Estimated by a model fitted to DFT

| Compound | Functional | Remark | Work per unit area to separate the interface into two free surfaces [J/m²] |
|---|---|---|---|
| I-42m V3S(101) on P63/mmc Ti2GaC(0001) | ML-r²SCAN+rVV10 | - | 3.9 |
| I4/mcm Ta2B(101) on P21/m HfTe3(001) | ML-r²SCAN+rVV10 | - | 2.2 |
| Fe₂B(101) on ferroelectric orthorhombic ZrO₂(100) | ML-r²SCAN+rVV10 | this method failed a lab check: work of separation | 1.5 |
| hexagonal CdSe(11-20) on BaGeF₆(10-10) | ML-r²SCAN+rVV10 | - | 0.3 |
| Nb₄O₅(100) on GaP(110) | ML-r²SCAN+rVV10 | this method failed a lab check: work of separation | 2.1 |
| AlSb(111)A on BaO₂(110) | ML-r²SCAN+rVV10 | - | 0.9 |
| Mo(110) on YOF(01-12) | ML-r²SCAN+rVV10 | this method failed a lab check: work of separation | 1.3 |
| NiS(11-20) on LaRh₂(111) | ML-r²SCAN+rVV10 | - | 2.5 |
| I41/amd HfSiO4(110) on Pnma NdBO3(011) | ML-r²SCAN+rVV10 | - | 1.1 |
| Fm-3m Pb(100) on P63/mmc Co(10-11) | ML-r²SCAN+rVV10 | - | 2.2 |
| SrNb₄O₆(001) on BaZrO₃(100) | ML-r²SCAN+rVV10 | this method failed a lab check: work of separation | 2.7 |
| Fe₃Al(110) on AuSn(10-11) | ML-r²SCAN+rVV10 | - | 2.6 |
| P63/mmc Tm(0001) on Pm-3m Ni3Ge(111) | ML-r²SCAN+rVV10 | - | 3.8 |
| TiW(111) [bcc (111)] on BaSi₂O₅(100) | ML-r²SCAN+rVV10 | this method failed a lab check: work of separation | 1.3 |
| Fd-3m Bi2Ir2O7(100) on Fm-3m KF(100) | ML-r²SCAN+rVV10 | this method failed a lab check: work of separation | 0.3 |
| ZrIr₃(110) on Ta₃B₂(110) | ML-r²SCAN+rVV10 | - | 5.8 |
| Hf₂Ge(211) on CsICl₂(01-12) | ML-r²SCAN+rVV10 | this method failed a lab check: work of separation | 2.1 |
| Al(100) on BaCu₂Se₂(001) | ML-r²SCAN+rVV10 | this method failed a lab check: work of separation | 1.7 |
| RuB₂(100) on SrTl(110) | ML-r²SCAN+rVV10 | - | 2.1 |
| Fm-3m GeTe(100) on P63/mmc MoSe2(0001) | ML-r²SCAN+rVV10 | - | 0.4 |
| PdGa(100) on PdGe(101) | ML-r²SCAN+rVV10 | - | 2.1 |
| SrPd₂(111) on LaRu₂(111) | ML-r²SCAN+rVV10 | - | 2.7 |
| Ti₃O(10-11) on tetragonal MoO₂(100) | ML-r²SCAN+rVV10 | - | 4.1 |
| SrWO₄(001) on Ca₂Ta₂O₇(100) | ML-r²SCAN+rVV10 | - | 1.2 |